{"formula": "Al3Mg3AgGa2", "sg": "P-62m", "xc": "ML-r²SCAN", "lowest plasmon [eV]": 13.5}
{"formula": "MnS6V2", "sg": "C2/c, no. 15", "xc": "ML-r²SCAN+U", "highest longitudinal phonon frequency at gamma [cm-1]": 479}